Estimates, from a fitted model

# ML-estimated band-gap energy [eV]; ML-estimated energy of formation [eV/atom]; ML-estimated Debye temperature [K]; ML-estimated thermal conductivity κ [W/m·K]
Al0.9In0.1P = 2.5 -0.73 482 18.3
RbScSe1.99S0.01O6 (space group P63mc) = 5.0 -2.0 286 1.64
Cs4EuP2Se8 = 2.0 -1.2 131 0.57
Na2MgCd4AsP3 = 1.0 -0.45 269 1.67
YTlTe$_2$ = 1.0 -1.2 166 1.03
Ce3CuSiS7 = 2.2 -1.8 299 1.03
Co0.5Al2.5O4 = 4.3 -3.2 853 7.4
Cs$_4$Zr$_5$Ge$_2$Se$_{14}$ = 1.2 -1.4 176 0.57
BaSe4Ag2Pd = 1.0 -0.72 169 0.484
Li$_2$Si$_{0.8}$Ti$_{0.2}$TeO$_6$ = 4.1 -2.2 574 3.29
Sn$_2$CCl$_{12}$ = 4.3 -0.8 141 0.84
NbBr$_2$ = 1.4 -1.1 176 2.79
Tl$_2$ZnSe$_{1.9}$S$_{0.1}$O$_6$ = 4.0 -1.1 209 0.83
BN$_{0.96}$P$_{0.04}$ = 5.3 -1.3 1405 113
Na2KAs (space group Fm-3m) = 1.1 -0.54 273 1.54
RbCu$_2$BCl$_2$Se$_3$ = 2.7 -0.77 188 0.69
Cs$_3$Sb$_{1.07}$Bi$_{0.93}$Cl$_9$ = 2.8 -1.6 150 0.311
Mg(ZnAs)$_2$ = 1.1 -0.46 298 2.41
Ba3Bi4S9 = 1.2 -1.1 206 0.69
Lu$_2$NiTiO$_6$ = 2.5 -3.2 443 2.62
La$_{0.833}$Sm$_{0.147}$InSe$_3$ = 1.3 -1.5 219 0.61
BaLiAlO3 = 6.3 -3.1 438 2.45
Ca$_4$Nb$_3$Al$_4$N$_3$O$_{13}$ = 3.2 -2.9 595 2.70
Sr$_3$Sc$_2$Cu$_2$Se$_2$O$_5$ = 2.8 -2.7 337 2.17
Yb3SeS7 = 1.6 -1.5 258 1.67
CdSe$_{0.85}$S$_{0.15}$ = 1.8 -0.73 187 3.81
Cd$_{0.6}$Hg$_{0.4}$Te (space group F-43m) = 0.52 -0.36 146 1.14
CsCa$_{1.2}$Ba$_{0.8}$Nb$_3$O$_{10}$ = 3.4 -3.0 392 1.47
Ti0.93Ge0.07O2 (space group P42/mnm) = 3.2 -3.2 755 5.6
ZnInAsO = 1.0 -0.9 271 4.54
V$_4$In$_{0.01}$Ga$_{0.99}$S$_8$ = 0.27 -1.1 395 2.30
La$_4$NO$_3$Cl$_3$ = 4.4 -3.2 282 2.10